* Ca₂LaAg₃ [Cmmm]: ML-r²SCAN electronic density of states at the Fermi level N(EF) 0.73 per eV per atom
* Zr₆Nb₂MoPt₃ [P6₃/mmc]: ML-r²SCAN reflectivity at 650 nm 59.3 %
* Mg₁₀Tl₄O₃ [I4/mmm]: ML-r²SCAN E-modulus 83 GPa
* KNa₉Sr₁₀Ga₃Sb₁₂P [P1̄]: ML-r2SCAN+rVV10 m*_DOS (electrons) 0.87 m_0
* Y₃Au₅ [Cmmm]: ML-r²SCAN ρλ along the worst axis 20.1 ×10⁻¹⁶ Ω m²
* HfTi₂WN₆(011̄1) surface [P3m1]: ML-r²SCAN mean tensile surface stress (τ11 + τ22)/2 1.67 N/m
* Ti6Co5Ir [Immm]: ML-r²SCAN formation enthalpy with spin-orbit coupling -0.52 eV atom⁻¹
* La₅Ag₂Bi [I4/mcm]: ML-r²SCAN density of states at the Fermi energy 1.00 per eV per atom
* Y₂ScHfO [P4/mmm]: ML-r²SCAN interband contribution to ε2 at 5 eV 4.68
* Fr2GeCl4 [C2/c]: ML-r2SCAN+SOC spin-orbit-induced spin splitting in the valence band 0.00 meV
* Cd₂Ni₂OF₆ [Fd3̄m], for T = 300 K: ML-r2SCAN+U κL at 100 nm grain size 2.94 W/(m K)
* Hf2Sc3Mn2In4 [F-43m]: ML-r²SCAN volume magnetization μ0M 0.224 T